ML-r2SCAN+rVV10 predicts that Cu(111) on Mo2C(101) (ζ-Fe2N structure) (remark: this method failed a lab check) has a work of separation of 3.3 J/m^2. ML-DFT-r2SCAN gives trigonal KBiZnF6 [P-31c, no. 163] an elastic shear modulus of 14 GPa.